Estimated by a model fitted to DFT

surrogate r2SCAN+rVV10 predicts that TiSe(10-10) on CaTi2O4(021) has a work of separation of 1.68 J/m².
surrogate r2SCAN+rVV10 predicts that Fm-3m Al(100) on P-6m2 WN(0001) has a work of separation of 4.82 J/m².
surrogate r2SCAN+rVV10 gives Ta(110) on TaNi3(100) a work of separation of 5.06 J/m².
surrogate r2SCAN+rVV10 gives I4/mcm Hf2Ge(101) on P-3m1 MgAl2C2(10-11) (remark: this method failed a lab check: work of separation) a work of separation of 1.98 J/m².
surrogate r2SCAN+rVV10 predicts that ScRh3(110) on HfSe3(001) (remark: this method failed a lab check: work of separation) has a work of separation of 2.32 J/m².
surrogate r2SCAN+rVV10 predicts that LaCu2(0001) on Rb2Se(111) (remark: this method failed a lab check: work of separation) has a work of separation of 0.45 J/m².
surrogate r2SCAN+rVV10 gives P63/mmc Sr(10-10) on Pnma IrSi(011) a work of separation of 2.38 J/m².
surrogate r2SCAN+rVV10 gives YGe(010) on Be(10-11) a work of separation of 2.31 J/m².
surrogate r2SCAN+rVV10 gives the Y(0001)–SnO2(110) interface (remark: this method failed a lab check: a work of adhesion's change between two substrates) a work of separation of 5.73 J/m².
surrogate r2SCAN+rVV10 gives Mg3Sb2(0001) on BaAl2O4(0001) a work of separation of 1.63 J/m².
surrogate r2SCAN+rVV10 predicts that Be(10-11) on Pt2Ge3(100) has a work of separation of 2.88 J/m².
surrogate r2SCAN+rVV10 gives I4/mmm In(101) on Pbam Ti9Se2(010) a work of separation of 1.65 J/m².